Estimates, from a fitted model

ML-estimated thermal conductivity [W/(m K)]:
Ta6Tm2Nd3Cs3O24 1.1
In1.62Tl0.1Te0.26S3 0.9
Cu-Pd-Cd compound CuPd4Cd 90
MnSnAs2 8
CaFFeBiS3 1.2
zinc indium bromide ZnInBr3 0.56
Ti0.203O0.812S2 2.3
yttrium cadmium germanide Y2CdGe2 15
cerium vanadium oxide CeV5O14 2.2
Gd2.964Cu0.036Fe5O12 4.6
Mg2Ge0.22Si0.78 4.1
sodium gallium antimonide Na3GaSb2 1.3
CeSbTe2O 0.73
Sb1.7Fe0.3O3 2.0
sodium nickel selenide Na3Ni2Se4 1.4
K2TeCl4 0.66
potassium lithium cadmium selenide KLiCdSe2 (No. 139) 1.5